# Estimates from a network trained on simulations (not simulated directly)

interface between Nb3Rh and germanium(110); ML-DFT-r2SCAN; interface energy 0.49 J/m²
interface between Sc3RuC4 and zinc oxide (10-10); ML-DFT-r2SCAN; interface energy -2.67 J/m²